Surrogate-model predictions

{"formula": "diamond cubic Si", "sg": "Fd-3m", "case": "F_Si-Sb_Si pair", "xc": "estimated HSE06", "binding energy (positive if they attract) (F_Si(-1) + Sb_Si(+1) → F_Si–Sb_Si(0)) [eV]": 1.59}
{"formula": "monoclinic HfO2", "case": "Ca_Hf-N_i complex", "xc": "ML-HSE06", "binding energy (positive if they attract) (between neutral defects) [eV]": 3.77}
{"formula": "beta-Ga2O3", "sg": "C2/m", "case": "nearest-neighbour configuration of the In_Ga substitutional defect and C at an interstitial site", "xc": "surrogate HSE06", "binding energy evaluated at mid-gap [eV]": -0.04}
{"formula": "wurtzite ZnO", "sg": "P63mc", "case": "substitutional C on the O site directly beside one Li atom in place of a host Zn atom", "xc": "ML-predicted HSE06", "remark": "shallow levels aren't counted", "location of ε(+3/+1) above the valence band edge [eV]": 1.08}
{"formula": "orthorhombic Si2N2O", "case": "one O atom in place of a host N atom immediately neighbouring Mg occupying one Si site", "xc": "estimated HSE06", "remark": "shallow levels aren't counted", "+1/0 charge-state transition energy above the VBM [eV]": 0.59}
{"formula": "alpha-SnO", "sg": "P4/nmm", "case": "nearest-neighbor pair of phosphorus on the tin site and a chlorine atom occupying an oxygen site", "xc": "ML-predicted HSE06", "remark": "shallow levels aren't counted", "energy of the +2/0 transition below the conduction band bottom [eV]": 0.46}
{"formula": "bulk 2H-WSe2", "case": "Al_W-La_W complex", "xc": "surrogate HSE06", "complex binding energy, Al_W(0) + La_W(+1) → Al_W–La_W(+1) [eV]": 1.36}
{"formula": "AlN (aluminum nitride)", "case": "complex formed by a vanadium interstitial defect and a Fe interstitial defect", "xc": "ML-hybrid DFT (HSE06)", "remark": "shallow levels aren't counted", "transition level ε(-1/0) measured from the VBM [eV]": 5.21}
{"formula": "MgO", "sg": "Fm-3m", "case": "Zr on Mg's site next to interstitial Cr", "xc": "estimated HSE06", "remark": "shallow levels aren't counted", "+5/+4 level, VBM-referenced [eV]": 1.14}
{"formula": "monoclinic ZrO2", "case": "magnesium at the zirconium position next to a vanadium interstitial", "xc": "surrogate HSE06", "remark": "shallow levels aren't counted", "(2−/−) CTL above the VBM [eV]": 4.61}
{"formula": "quartz-type GeO2", "case": "Cd_Ge-Se_O pair", "xc": "ML-estimated HSE06", "remark": "shallow levels aren't counted", "transition level below conduction band (+2/+1) [eV]": 3.78}
{"formula": "zinc-blende SiGe", "sg": "F-43m", "case": "Sb replacing a Si atom next to a Cu atom at an interstitial site, an ordered alloy", "xc": "ML-predicted HSE06", "remark": "shallow levels aren't counted", "depth of the +2/0 level below the CBM [eV]": 0.48}